Machine-learning estimates, not calculations

ML-predicted HSE06 gives the Ga_Zr-Ta_Hf pair in HfZrO4 (Pc) (an ordered alloy) (remark: shallow levels aren't counted) a transition level above valence band (-2/-4) of 5.25 eV. estimated HSE06 predicts that Ge substituting for Zr paired with one Si atom in place of a host Zr atom at nearest-neighbour distance in monoclinic ZrO2 (P21/c) (remark: shallow levels aren't counted) has a +2/+1 thermodynamic level (from VBM) of 0.35 eV. ML-HSE06 gives a complex of Ca substituting for Zn and Mn substituting for Zn in wurtzite ZnO (P63mc) (remark: shallow levels aren't counted) a +2/+1 level relative to the VBM of 0.22 eV. ML-predicted HSE06 gives the Mg_Ga-Te_N complex in hexagonal GaN (remark: shallow levels aren't counted) a transition level above valence band (+3/+2) of 0.12 eV. estimated HSE06 predicts that an extra, interstitial Li atom beside Ta on the Hf site in monoclinic HfO2 (P21/c) (remark: shallow levels aren't counted) has a position of the 0/-1 level above the VBM of 5.58 eV. ML-estimated HSE06 gives Y on the Al sublattice paired with one Li atom in place of a host Al atom at nearest-neighbour distance in α-Al2O3 (remark: shallow levels aren't counted) a 0/-1 level, VBM-referenced of 1.4 eV. ML-estimated HSE06 predicts that an interstitial Mn atom in the first coordination shell of the Na interstitial in diamond cubic Si (remark: shallow levels aren't counted) has a position of the +1/0 level above the VBM of 1.06 eV. ML-estimated HSE06 gives Lu on In's site next to interstitial F in bixbyite In2O3 (remark: shallow levels aren't counted) a transition level above valence band (+1/0) of 0.17 eV. ML-estimated HSE06 predicts that a complex of substitutional F on the O sublattice and interstitial Cu in α-quartz SiO2 (remark: shallow levels aren't counted) has a position of the +2/0 level above the VBM of 3.35 eV. ML-predicted HSE06 predicts that the Se-on-N substitution and B at a site normally held by Al side by side in wurtzite AlN (P63mc) (remark: shallow levels aren't counted) has a thermodynamic charge transition level (0/-1) from the valence band of 5.2 eV. ML-predicted HSE06 predicts that Au replacing a C atom next to Sn on the Si site in 4H-SiC (remark: shallow levels aren't counted) has a E(-1/-2) − E_VBM of 2.57 eV. estimated HSE06 gives the Li_Ga-Ga_i pair in β-Ga2O3 (remark: shallow levels aren't counted) a +3/+2 charge-state transition energy above the VBM of 0.27 eV.